- RbKSe: ML-estimated formation enthalpy ~ -1.3 eV/atom